Na2Hf2O5 (011) surface in P21/c, from the bulk band edges by ML-DFT-HSE06 -> VBM depth below vacuum 6.33 eV
a-SiO2/(Eu,Te)Ox/a-HfO2 (Eu:Te = 50:50 in the interlayer) by ML-DFT-r2SCAN (remark: a learned potential made the glass; this method failed a lab check; the HfO2 is largely crystalline) -> ΔVth -0.588 V
amorphous Ge22Si29Sb7As42 by ML-DFT-HSE06 (remark: a learned potential made the glass) -> predicted bandgap without tail states 1.72 eV
LaIn2Th2N6 (103) surface in I4/mmm by ML-DFT-PBEsol -> electron work function 3.73 eV
BaAlSi4N7 in P63mc by ML-r²SCAN+rVV10 -> incompressibility 215 GPa
Sr24PaV15O64 (10-11) surface in R3m by ML-DFT-r2SCAN -> γ_surf 0.72 J m⁻²
In0.5625Al0.125Ga0.3125Sb/InAs on InP(001) by ML-HSE06 + spin-orbit coupling (remark: this method failed a lab check) -> conduction band offset of InAs with respect to In0.5625Al0.125Ga0.3125Sb -0.81 eV
AgIn2PSe2 in I-4m2, substitutional Au on the In site by ML-DFT-HSE06 (remark: further charges may be stable) -> (0/-1) charge transition level above the VBM 0.43 eV
Ba2AgSb in Amm2 by ML-DFT-HSE06 -> predicted Eg 0.15 eV
LiTcF5 in C2/c by ML-DFT-r2SCAN -> conduction-band effective mass 3.7 m0
Hf3SnO8 in P2, substitutional In on the Sn site by ML-DD-RSH-CAM (remark: further charges may be stable) -> (0/-1) charge transition level above the VBM 1.90 eV
Sr2B2O5 in P21/c by ML-DFT-r2SCAN -> εs 7.4
Y5AgMgBi in Fmmm, neutral Bi vacancy, Bi-rich by ML-DFT-r2SCAN -> formation energy 3.65 eV
NbIn3Ga32Sb32As4 in P-1 by ML-r²SCAN+rVV10 -> incompressibility 55 GPa
Na(110) bonded to Sr-terminated orthorhombic perovskite-type SrHfO3(101) by ML-r²SCAN+rVV10 (remark: this method failed a lab check) -> reversible work per unit area to separate the interface into two free surfaces 0.57 J m⁻²
ZrO2 with a Pt3Rh metal gate by ML-DFT-r2SCAN (remark: a learned potential made the glass) -> unrelaxed work of adhesion 1.57 J m⁻²
BaBi2O4 in C2/m, substitutional K on the Ba site by ML-r²SCAN+rVV10 with HSE06 band edges (remark: further charges may be stable) -> (0/-1) charge transition level above the VBM 0.81 eV
Zr2C (01-12) surface in P3m1 by ML-r²SCAN+rVV10 -> electron work function 3.39 eV
R-3m Sr3P2O8(0001) on P21/c ZrO2(110) by ML-r²SCAN+rVV10 with HSE06 band edges -> valence band offset of Sr3P2O8 with respect to ZrO2 -0.65 eV
Li3CeBi2 in P-3m1 by ML-DFT-r2SCAN -> incompressibility 37.7 GPa
La2AuAl3 in P2/m by ML-r²SCAN+rVV10 -> enthalpy of formation -0.62 eV atom⁻¹
Ag2BeSiSe2S2 in C2 by ML-r²SCAN+rVV10 -> enthalpy of formation -0.53 eV atom⁻¹
single-layer MoSSe (Se side down) on a TaC(100) electrode by ML-r²SCAN+rVV10 with HSE06 band edges (remark: this method failed a lab check) -> Schottky barrier Φn 0.38 eV
Ir in Fm-3m, single nickel impurity atom by ML-DFT-r2SCAN -> solution energy referenced to the solute's elemental chemical potential 0.22 eV
YMnB3PW2 in P4/nmm by ML-DFT-r2SCAN -> predicted Eg 0.00 eV
Li5Ti3Se8 in P2221 by ML-r²SCAN+rVV10 -> predicted Eg 0.00 eV
Fm-3m Al(100) on Fm-3m Cs2ZrCl6(110), fit 2 by ML-r²SCAN+rVV10 with HSE06 band edges (remark: this method failed a lab check) -> Schottky barrier Φn 0.76 eV
LaS on 6H-SiC(000-1) by ML-r²SCAN with HSE06 band edges (remark: this method failed a lab check) -> Schottky barrier Φn 2.55 eV
β-Ga2O3/β-In0.5Ga1.5O3, coherently strained to (010)-oriented β-Al2O3 by an ML model of a dielectric-dependent hybrid + spin-orbit coupling (remark: this method failed a lab check) -> conduction band offset of β-In0.5Ga1.5O3 with respect to β-Ga2O3 -0.60 eV
Sr0.5Pb0.5ZrO3/KTa0.75Nb0.25O3 on BiInO3(001) by an ML model of a dielectric-dependent hybrid + spin-orbit coupling (remark: this method failed a lab check) -> valence band offset of Sr0.5Pb0.5ZrO3 with respect to KTa0.75Nb0.25O3 0.72 eV
NbMn3Pt12 (001) surface in P4/mmm by ML-DFT-r2SCAN -> electron work function 4.85 eV
amorphous SiO2–ZrO2–SrO (47 mol% SiO2, 40 mol% ZrO2, 13 mol% SrO) by ML-r²SCAN+rVV10 (remark: a learned potential made the glass) -> elastic modulus 83 GPa